- monoclinic Mn$_{4}$Y$_{3}$CaO$_{12}$ [Pm, no. 6]: ML-r2SCAN+U plasma frequency 2.38 eV
- orthorhombic AlMgF$_{5}$ [C222$_{1}$, no. 20], fluorine-site vacancy: ML-DD-RSH-CAM (remark: further charges may be stable) transition level above valence band (0/-1) 9.34 eV
- orthorhombic GaMn$_{2}$B$_{2}$ [Cmmm, no. 65], neutral boron-site vacancy, B-rich regime: ML-DFT-r2SCAN formation energy 0.94 eV
- (130)-oriented orthorhombic Rh$_{3}$TiTa surface [Cmcm, no. 63]: ML-DFT-r2SCAN work function 4.48 eV